A fitted model's guesses for known or invented materials (not simulated directly).

At the ML-r2SCAN level, orthorhombic CaN5O7F3 (Cmc2_1) shows an ε(0) of 4.92.

According to ML-r2SCAN and r2SCAN+rVV10, LiSb (P21/c) has an ε(0) of 21.6.

According to ML-r2SCAN+U, with HSE06's ε∞, monoclinic AcCrSbO6 (Cc) has an ε(0) of 16.6.

At the ML-r2SCAN level, Rb2Ba4Y3F21 (R-3) shows an ε(0) of 10.2.

According to ML-HSE06, triclinic C15H17N3O2S (P-1) has an ε(0) of 3.99.

At the ML-r2SCAN level, orthorhombic K4Ca2Tb2BiCl11 (Fdd2) shows an ε(0) of 7.5.

According to ML-r2SCAN+U and HSE06, monoclinic BaSr3Ca4Ge4P8O32 (P2_1/c) has an ε(0) of 9.7.

According to ML-r2SCAN, tetragonal Cs6Ni3MoC3O15 (P-4m2) has an ε(0) of 7.9.

According to ML-r2SCAN and r2SCAN+rVV10, monoclinic LiAuS (C2) has an ε(0) of 9.3.

According to ML-r2SCAN, hexagonal Ag2GeF6 (P-62m) has an ε(0) of 7.5.

According to ML-r2SCAN+U and HSE06, monoclinic Bi6MnO8(SO4)2 (C2) has an ε(0) of 27.7.

At the ML-r2SCAN level, orthorhombic LiSrPO4 (Pnma) shows an ε(0) of 8.2.